| compound | space group | theory | predicted spin-orbit-corrected direct band-gap energy [eV] |
|---|---|---|---|
| Mn2HgGeSe3S | Cm | ML-hybrid DFT (HSE06) | 1.28 |
| Ba2BiSbO6 | Fm-3m | ML-DFT (r2SCAN) | 3.13 |
| rhombohedral Cs2BaAu3As2 | R-3m, rhombohedral | ML-r2SCAN+rVV10 | 0.75 |
| monoclinic Ca2Zn2P3 | C2/m, monoclinic | ML-GW (G0W0@r2SCAN) | 1.12 |
| Ge3Sb4O12 | I-43d | ML-hybrid DFT (HSE06) | 4.87 |
| TaAsPF13 | Cmc21 | ML-r2SCAN+rVV10 | 5.67 |
| tetragonal cadmium aluminum selenide | I-4, tetragonal | ML-GW (G0W0@r2SCAN) | 3.58 |
| CdAlSeCl | P3m1 | ML-hybrid DFT (HSE06) | 2.37 |
| Nb2Ir2SnZn | I-42d | ML-hybrid DFT (HSE06) | 0.88 |
| cubic Hf3V3Sb4 | I-43d, cubic | ML-DFT (r2SCAN) | 0.35 |
| trigonal NaLi2AcSb2 | P-3m1, trigonal | ML-DFT (r2SCAN) | 1.19 |
| triclinic ordered Cs0.5K0.5RbSe | P-1, triclinic | ML-hybrid DFT (HSE06) | 2.70 |
| monoclinic K2GeSe4 | P21/c, monoclinic | ML-r2SCAN+rVV10 | 2.06 |
| monoclinic Li3Ga3IrCl3F12 | P21/c, monoclinic | ML-DFT (r2SCAN) | 2.50 |
| monoclinic CsScGeSe3 | P21/m, monoclinic | ML-r2SCAN+rVV10 | 1.16 |
| tetragonal LaBiOSe2 | P4/nmm, tetragonal | ML-r2SCAN+rVV10 | 0.33 |
| rhombohedral LaGaP2 | R3m, rhombohedral | ML-GW (G0W0@r2SCAN) | 1.04 |
| monoclinic CsScGeTe3 | P21/m, monoclinic | ML-r2SCAN+rVV10 | 0.87 |
| O12H28ClN | I-4 | ML-hybrid DFT (HSE06) | 6.59 |
| CsTl2MgF5 | Immm | ML-hybrid DFT (HSE06) | 4.63 |
| triclinic CsC4O3N2H4Te | P-1, triclinic | ML-hybrid DFT (HSE06) | 2.73 |
| trigonal FrV2SbO8 | P-3, trigonal | ML-DFT (r2SCAN) | 3.50 |
| K2SiAs2 | Ibam | ML-hybrid DFT (HSE06) | 2.01 |
| tetragonal Fr2PbI2Br2 | I4/mmm, tetragonal | ML-r2SCAN+rVV10 | 1.71 |